Machine-learning estimates, not calculations

compound	theory	remark	work of separation W_sep [J/m2]
Fd-3m YPt2(111) on Fddd Ag2SeO4(001)	ML-r2SCAN+rVV10	this method failed a lab check: work of separation	2.83
C2/c SrAl4O7(001) on Pm-3m CsHgF3(110)	ML-r2SCAN+rVV10	-	2.04